Compound & Symmetry & Functional & Result \\
\hline
Na2Se2 & P-62m, No. 189 & ML-r2SCAN+rVV10 and r2SCAN & highest shear-mode piezoelectric charge coefficient 3.15 pC/N \\
Hg13H11P3O2 & P2_1/c, No. 14 & ML-r2SCAN+rVV10 & energy difference between the first and second conduction bands 0.28 eV \\